Surrogate-model predictions

When Pd migration by the interstitial mechanism in HfO2 [P21/c] (monoclinic, charge +3) is calculated with ML-r²SCAN, the migration barrier is 3.36 eV.